* Sc3NbO8 in Cm: ML-r2SCAN+U bulk modulus K 163 GPa
* Ir2Zr2La in I4/mmm: ML-r²SCAN bulk modulus K 130 GPa
* GaCuSi7Ni3Au in C2: ML-r²SCAN bulk modulus K 146 GPa
* Nd21Fe8Ta12Sb7 in Fm-3m: ML-r²SCAN bulk modulus K 76 GPa
* Hf8InGe3Te10 in R3m: ML-r²SCAN bulk modulus K 29.7 GPa
* AgNiSr3 in C2/m: ML-r²SCAN bulk modulus K 21.3 GPa
* Ir3ScSe in Pm-3m: ML-r²SCAN bulk modulus K 196 GPa
* Ba2DyCu2GaO7 in Ima2: ML-r²SCAN bulk modulus K 117 GPa
* GeVZnN in P63mc: ML-r²SCAN bulk modulus K 137 GPa
* Ca2Tc2O5 in F222: ML-r²SCAN bulk modulus K 142 GPa
* Ti4Hg2LaNaO12 in Imm2: ML-r²SCAN bulk modulus K 155 GPa
* Rh2NbTi5 in I4/mmm: ML-r2SCAN+rVV10 bulk modulus K 165 GPa
* Tl8SrPb3Cl16 in C2/m: ML-r2SCAN+rVV10 bulk modulus K 23.3 GPa
* Ga3AlYLa2P2 in P42mc: ML-r²SCAN bulk modulus K 72 GPa
* Th2PtAs3 in Immm: ML-r²SCAN bulk modulus K 114 GPa
* YAsO4 in P21/c: ML-r²SCAN bulk modulus K 124 GPa
* Mg3Pd3Sn in R-3m: ML-r²SCAN bulk modulus K 95 GPa
* W2AgCuSr2 in P-6m2: ML-r2SCAN+rVV10 bulk modulus K 64 GPa
* LaTa10Zn2Fe9 in C2: ML-r²SCAN bulk modulus K 162 GPa
* CoLa2ScSe5 in I4/mcm: ML-r²SCAN bulk modulus K 64 GPa
* IrS2 in Pa-3: ML-r²SCAN bulk modulus K 175 GPa
* Mg3Se3O8 in R-3m: ML-r2SCAN+U bulk modulus K 75 GPa
* AuSc2Ge3 in Fmmm: ML-r²SCAN bulk modulus K 96 GPa
* Si3HgSb28 in Pmma: ML-r2SCAN+rVV10 bulk modulus K 29.9 GPa
* Ti2ON2 in C2/m: ML-r²SCAN bulk modulus K 230 GPa
* Ac2H4Se in R-3m: ML-r²SCAN bulk modulus K 60 GPa
* ScPt5Ga2 in Cmm2: ML-r²SCAN bulk modulus K 199 GPa
* Lu2Co2Al in Immm: ML-r²SCAN bulk modulus K 97 GPa
* Y6Ga6SbMo2Se5 in Fm-3: ML-r²SCAN bulk modulus K 81 GPa
* Ca3CsSiAs in P4/nmm: ML-r²SCAN bulk modulus K 22.9 GPa
* Co2Sm6B in Immm: ML-r²SCAN bulk modulus K 51.6 GPa
* CuMnNaAsTe in P3m1: ML-r²SCAN bulk modulus K 41.3 GPa